Rough figures, taken from calculations and perturbed at random

Q: What does approximate hybrid DFT (HSE06) give for a defect pair of a substitutional Zn impurity at the Ga site and a substitutional Cd impurity at the Ga site (ZnGa–CdGa) in wurtzite GaN?
A: The association energy for Cd_Ga^0 + Zn_Ga^- → (Cd_Ga-Zn_Ga)^- (positive if bound) is 0.41 eV.

Task: estimate the approximate hybrid DFT (HSE06) result for a defect pair of a substitutional Sr impurity at the Hf site and a substitutional Sr impurity at the Hf site (SrHf–SrHf) in orthorhombic HfO2 (space group Pca21) (remark: the host may rearrange around Sr_Hf–Sr_Hf(+2)).
Answer: (0/2+) transition level above the valence band 0.62 eV

Q: What does approximate hybrid DFT (HSE06) give for a defect pair of a substitutional Ga impurity at the In site and a substitutional C impurity at the O site (GaIn–CO) in cubic In2O3?
A: The association energy for C_O^2+ + Ga_In^0 → (C_O-Ga_In)^2+ (positive if bound) is 0.9 eV.

Task: estimate the approximate hybrid DFT (HSE06) result for a defect pair of a vacancy on the O sublattice and a substitutional C impurity at the O site (VO–CO) in monoclinic HfO4Zr (space group Pc) (alloy with ordered site occupancy).
Answer: (2-/0) transition level above the valence band 4.45 eV

Q: What does approximate hybrid DFT (HSE06) give for a defect pair of a substitutional Si impurity at the In site and a substitutional Si impurity at the In site (SiIn–SiIn) in CuAu-I ordered As2GaIn (space group P-4m2) (alloy with ordered site occupancy)?
A: The association energy for Si_In^+ + Si_In^+ → (Si_In-Si_In)^2+ (positive if bound) is -0.14 eV.

Task: estimate the approximate DFT (r2SCAN) result for Au migration by the interstitial mechanism in BN (space group F-43m) (zinc-blende, charge -1).
Answer: ΔE_m for 3D migration 5.19 eV

Task: estimate the approximate hybrid DFT (HSE06) result for C on O's site next to Zr on Si's site in alpha-quartz SiO2 (space group P3221) (remark: C_O–Zr_Si(+3) has rearranged away from the named sites; C_O–Zr_Si(+3) may not be converged; C_O–Zr_Si(+2) may not be converged).
Answer: (2+/3+) triple donor level above the valence band 1.37 eV

Q: What does approximate hybrid DFT (HSE06) give for Hf on Ga's site next to Zn on Ga's site in β-Ga2O3 (space group C2/m)?
A: The association energy for Fermi level in the middle of the gap (positive if bound) is 0.63 eV.